Within ML-r²SCAN+rVV10, orthorhombic ordered Mg$_{0.5}$Hg$_{0.5}$Se(015) [Pnma] (from the bulk band edges) is found to have an electron affinity of 4.6 eV. Within ML-DFT-r2SCAN, RbK2NbO4 [I-42m] is found to have a distance to the next valence band of 0.01 eV. Within ML-DFT-r2SCAN, tetragonal Mn$_{9}$Zn$_{3}$Te$_{4}$Au$_{4}$ [P4/m] is found to have an interband ε2 (1.25 eV) of 20. BaAg9Zn3 [C2/m] was studied in ML-DFT-r2SCAN, where its permittivity at 633 nm (ε1) equals -18. Within ML-r²SCAN+rVV10, rhombohedral CaLaBiS [R3m] is found to have a predicted gap slope with log volume of 2.4 eV. Within ML-DFT-r2SCAN, rhombohedral PdMo$_{6}$Te$_{8}$ [R-3] is found to have a Poisson ratio of 0.35. Fe5Cu5Ni2W [P3m1] was studied in ML-DFT-r2SCAN, where its resistivity times mean free path along worst axis equals 26 ×10⁻¹⁶ Ω m². Within ML-DFT-r2SCAN, Y10SbRuO4 [I4mm] is found to have an interband ε2 (0.75 eV) of 36. Within ML-DFT-r2SCAN, trigonal Pd$_{2}$GaGe [P3m1] is found to have a sunlight absorbed by an opaque piece of 39 %. trigonal CsAgGeF$_{6}$ [P312] was studied in ML-DFT-r2SCAN, where its r2SCAN gap without the coupling equals 3.5 eV. trigonal MgPt$_{3}$Ga$_{2}$ [P-3m1] was studied in ML-DFT-r2SCAN, where its width of hyperbolic range equals 0.00 eV. Within ML-r²SCAN with HSE06 band edges, silicon(100) with a titanium silicon carbide overlayer (remark: this method failed a lab check) is found to have a hole barrier of 0.8 eV. Within ML-DFT-r2SCAN, tetragonal Pd$_{2}$PtAl [P4/mmm] is found to have a Poisson ratio of 0.35. Within ML-DFT-r2SCAN, monoclinic Sc$_{6}$BiAs$_{2}$O$_{3}$ [C2/m] is found to have a rms Fermi velocity of 3.2 ×10⁵ m/s. Within ML-DFT-r2SCAN, tetragonal Fe$_{2}$GaPd [I4/mmm] is found to have a reflectance (633 nm) of 61 %. Within ML-DFT-HSE06, RbAcSiS₄ [P2₁/m] is found to have a predicted least direct gap of 4.0 eV. cubic YScMgAl [F-43m] was studied in ML-DFT-r2SCAN, where its absorption of a small sphere in water (400 to 700 nm) equals 16 μm²/μm³. Within ML-DFT-r2SCAN, triclinic MgPt$_{2}$OSi [P-1] is found to have an interband ε2 (1.25 eV) of 16. rhombohedral Ba$_{4}$MgO$_{6}$ [R-3c] (T/K = 300) was studied in ML-r²SCAN+U, where its median free path (heat carriers) equals 17 nm. Sc12As3PSe4 [P1] was studied in ML-DFT-r2SCAN, where its longitudinal sound speed equals 5.7 km/s. Within ML-DFT-r2SCAN, monoclinic Na$_{4}$Sr$_{3}$TlFe$_{3}$Ge$_{3}$Au$_{6}$ [P2/m] is found to have a reflectance (650 nm) of 53 %. Within ML-DFT-r2SCAN, monoclinic Cs$_{6}$Ca$_{2}$(CO$_{3}$)$_{4}$(SO$_{4}$) [P2$_{1}$] is found to have a predicted gap slope with log volume of -4.5 eV. cubic CaScTi$_{4}$ [F-43m] was studied in ML-DFT-r2SCAN, where its Debye temperature equals 342 K. Within ML-DFT-r2SCAN, monoclinic Li$_{7}$HgGa$_{3}$Al$_{4}$O$_{15}$ [C2/m] is found to have a cohesive energy of 5.0 eV/atom. Within ML-DFT-r2SCAN, tetragonal ZrMn$_{3}$Pt$_{12}$ [P4/mmm] is found to have a cohesive energy with spin-orbit coupling of 5.5 eV/atom. Within ML-r²SCAN + spin-orbit coupling, GdI8 [C2/c] is found to have a valence spin splitting coefficient α of 0.000 eV Å. orthorhombic Nb$_{3}$Au$_{4}$Al$_{7}$ [Pmm2] was studied in ML-DFT-r2SCAN, where its transverse sound speed equals 2.8 km/s. cubic AcRu$_{4}$P$_{12}$ [Im-3] was studied in ML-DFT-r2SCAN, where its interband ε2 (1 eV) equals 5.2. Within ML-r²SCAN+U and HSE06, tetragonal Ce$_{2}$CoO$_{4}$ [I4/mmm] is found to have a refractive index of 2.4. I41/a BaWO4(001) on P-3m1 BaMg2Bi2(10-11), fit 4 was studied in ML-r²SCAN+rVV10, where its interface dipole equals -0.7 eV. monoclinic Sc$_{2}$Cd$_{3}$BiRuO$_{9}$ [C2/c] was studied in ML-DFT-HSE06, where its predicted least direct gap equals 1.9 eV. SrRh3Bi3 [P63/m] was studied in ML-r²SCAN+rVV10, where its states at Fermi level with spin-orbit coupling equals 0.64 per eV per atom.